# A fitted model's guesses for possibly hypothetical materials

Q: What does ML-r²SCAN with HSE06 band edges give for the interface between La5Si3 and ZnO(10-10) (remark: this method failed a lab check)?
A: The Ec − EF at the interface is -0.30 eV.

Task: estimate the ML-r²SCAN with HSE06 band edges result for Ni2In on Ga2AsP(001) (remark: this method failed a lab check).
Answer: Ec − EF at the interface 1.13 eV

Q: What does ML-r²SCAN with HSE06 band edges give for VRh on β-Ga2O3(100) (remark: this method failed a lab check)?
A: The Ec − EF at the interface is 0.39 eV.

Task: estimate the ML-r²SCAN with HSE06 band edges result for the interface between Ti2AlC and Ge(111) (remark: this method failed a lab check).
Answer: Ec − EF at the interface 0.47 eV

Task: estimate the ML-r²SCAN with HSE06 band edges result for the interface between Ti3Cu4 and GaN(10-10) (remark: this method failed a lab check).
Answer: Ec − EF at the interface 0.59 eV

Task: estimate the ML-r²SCAN with HSE06 band edges result for the interface between Pd2Si and SiGe(110) (remark: this method failed a lab check).
Answer: Ec − EF at the interface 0.74 eV

Q: What does ML-r²SCAN with HSE06 band edges give for Re on AlGaN2(10-10) (remark: this method failed a lab check)?
A: The Ec − EF at the interface is 1.90 eV.

Task: estimate the ML-r²SCAN with HSE06 band edges result for VCoSi on Si(110), with segregated Sb (remark: this method failed a lab check).
Answer: Ec − EF at the interface 0.35 eV

Task: estimate the ML-r²SCAN with HSE06 band edges result for the interface between RhSn and Si(111), with interfacial P (remark: this method failed a lab check).
Answer: Ec − EF at the interface 0.45 eV

Task: estimate the ML-r²SCAN with HSE06 band edges result for the interface between Ti3AlC2 and H-terminated diamond(001) (remark: this method failed a lab check).
Answer: Ec − EF at the interface 4.91 eV

Q: What does ML-r²SCAN with HSE06 band edges give for the interface between LaGa2 and Si(001), with interfacial In (remark: this method failed a lab check)?
A: The Ec − EF at the interface is 0.29 eV.

Q: What does ML-r²SCAN with HSE06 band edges give for SnP3 on Si(111) (remark: this method failed a lab check)?
A: The Ec − EF at the interface is 0.30 eV.

Q: What does ML-r²SCAN with HSE06 band edges give for the interface between α-FeSi2 and β-Ga2O3(001) (remark: this method failed a lab check)?
A: The Ec − EF at the interface is 0.24 eV.

Task: estimate the ML-r²SCAN with HSE06 band edges result for the interface between ScRh3 and ZnO(0001) (remark: this method failed a lab check).
Answer: Ec − EF at the interface -0.55 eV

Task: estimate the ML-r²SCAN with HSE06 band edges result for the interface between Re3B and SiGe(110) (remark: this method failed a lab check).
Answer: Ec − EF at the interface 0.62 eV

Task: estimate the ML-r²SCAN with HSE06 band edges result for the interface between VRh3 and AlP(001) (remark: this method failed a lab check).
Answer: Ec − EF at the interface 0.79 eV

Task: estimate the ML-r²SCAN with HSE06 band edges result for Mg2La on Si(001), with segregated Ca (remark: this method failed a lab check).
Answer: Ec − EF at the interface 0.18 eV

Task: estimate the ML-r²SCAN with HSE06 band edges result for the interface between CrB and BeTe(001) (remark: this method failed a lab check).
Answer: Ec − EF at the interface 2.01 eV

Task: estimate the ML-r²SCAN with HSE06 band edges result for the interface between ScCu and ZnO(10-10) (remark: this method failed a lab check).
Answer: Ec − EF at the interface -0.27 eV

Q: What does ML-r²SCAN with HSE06 band edges give for the interface between TaPd3 and ZnS(110) (remark: this method failed a lab check)?
A: The Ec − EF at the interface is 1.41 eV.

Q: What does ML-r²SCAN with HSE06 band edges give for the interface between HfGa2 and InAlAs2(001) (remark: this method failed a lab check)?
A: The Ec − EF at the interface is 0.50 eV.

Task: estimate the ML-r²SCAN with HSE06 band edges result for the interface between PdCu and Si(111) (remark: this method failed a lab check).
Answer: Ec − EF at the interface 0.61 eV

Task: estimate the ML-r²SCAN with HSE06 band edges result for the interface between Y5Ge3 and AlP(110) (remark: this method failed a lab check).
Answer: Ec − EF at the interface 0.43 eV

Task: estimate the ML-r²SCAN with HSE06 band edges result for the interface between V2Ga5 and AlGaN2(000-1) (remark: this method failed a lab check).
Answer: Ec − EF at the interface 1.32 eV

Q: What does ML-r²SCAN with HSE06 band edges give for the interface between Ti4P3 and ZnO(0001) (remark: this method failed a lab check)?
A: The Ec − EF at the interface is -0.80 eV.

Q: What does ML-r²SCAN with HSE06 band edges give for AuAl2 on Si(110) (remark: this method failed a lab check)?
A: The Ec − EF at the interface is 0.70 eV.

Q: What does ML-r²SCAN with HSE06 band edges give for VNi3 on ZnSe(001) (remark: this method failed a lab check)?
A: The Ec − EF at the interface is 1.34 eV.

Task: estimate the ML-r²SCAN with HSE06 band edges result for the interface between FeCo2Si and diamond(001) (remark: this method failed a lab check).
Answer: Ec − EF at the interface 4.35 eV

Task: estimate the ML-r²SCAN with HSE06 band edges result for the interface between AuSn and AlP(110) (remark: this method failed a lab check).
Answer: Ec − EF at the interface 0.94 eV

Task: estimate the ML-r²SCAN with HSE06 band edges result for the interface between HfPt3 and 4H-SiC(0001) (remark: this method failed a lab check).
Answer: Ec − EF at the interface 1.74 eV

Q: What does ML-r²SCAN with HSE06 band edges give for ZrGe on BP(001) (remark: this method failed a lab check)?
A: The Ec − EF at the interface is 0.92 eV.

Task: estimate the ML-r²SCAN with HSE06 band edges result for the interface between Hf5Ga3 and In2AsP(001) (remark: this method failed a lab check).
Answer: Ec − EF at the interface -0.04 eV